Estimates for ideal, clean interfaces

estimated r²SCAN+rVV10 gives Pm-3m HfIr3(100) on Fd-3m La2Sn2O7(100) (remark: this method failed a lab check: work of separation) a work per unit area to separate the interface into two free surfaces of 2.33 J m⁻².
estimated r²SCAN+rVV10 predicts that a cubic NdSe (100)/hexagonal Mg (10-11) stack has a work per unit area to separate the interface into two free surfaces of 0.94 J m⁻².
estimated r²SCAN+rVV10 predicts that a hexagonal Zr2InN (0001)/tetragonal Bi2O2Se (112) stack (remark: this method failed a lab check: work of separation) has a work per unit area to separate the interface into two free surfaces of 4.14 J m⁻².
estimated r²SCAN+rVV10 predicts that a tetragonal AlInP2 (100) [zincblende (110)]/orthorhombic Sr2In2O5 (100) stack has a work per unit area to separate the interface into two free surfaces of 2.86 J m⁻².
estimated r²SCAN+rVV10 predicts that a cubic NbIr3 (111)/hexagonal Ti3AlC2 (0001) stack has a work per unit area to separate the interface into two free surfaces of 5.55 J m⁻².
estimated r²SCAN+rVV10 predicts that a monoclinic CuAl (11-2)/tetragonal Sn (110) stack has a work per unit area to separate the interface into two free surfaces of 2.04 J m⁻².
estimated r²SCAN+rVV10 gives a TaN (11-20) (P-6m2)/rhombohedral Ni3C (01-12) stack a work per unit area to separate the interface into two free surfaces of 4 J m⁻².
estimated r²SCAN+rVV10 gives a tetragonal Hf2Si (101)/monoclinic BiSe2 (10-1) stack (remark: this method failed a lab check: work of separation) a work per unit area to separate the interface into two free surfaces of 2.87 J m⁻².
estimated r²SCAN+rVV10 predicts that an orthorhombic SrNbO3 (010)/orthorhombic HfSi2 (010) stack has a work per unit area to separate the interface into two free surfaces of 2.59 J m⁻².
estimated r²SCAN+rVV10 gives a cubic Mo (111)/rhombohedral SnSb2Te4 (0001) stack (remark: this method failed a lab check: work of separation) a work per unit area to separate the interface into two free surfaces of 2.14 J m⁻².
estimated r²SCAN+rVV10 gives a rhombohedral KSmS2 (10-14)/cubic Xe (110) stack a work per unit area to separate the interface into two free surfaces of 0.14 J m⁻².
estimated r²SCAN+rVV10 gives a cubic RhSi (111)/cubic Nb3Te (111) stack a work per unit area to separate the interface into two free surfaces of 4.29 J m⁻².
estimated r²SCAN+rVV10 predicts that a tetragonal InBi (001)/cubic Ti3AlN (111) stack has a work per unit area to separate the interface into two free surfaces of 1.66 J m⁻².
estimated r²SCAN+rVV10 gives a tetragonal Mn2Au (110)/orthorhombic ZnO2H2 (010) stack (remark: this method failed a lab check: work of separation) a work per unit area to separate the interface into two free surfaces of 1.42 J m⁻².
estimated r²SCAN+rVV10 gives a hexagonal WC (10-10)/cubic K3AuO (110) stack (remark: this method failed a lab check: work of separation) a work per unit area to separate the interface into two free surfaces of 0.75 J m⁻².
estimated r²SCAN+rVV10 gives Fm-3m Li2S(111) on Cmcm La3TaO7(110) a work per unit area to separate the interface into two free surfaces of 1.48 J m⁻².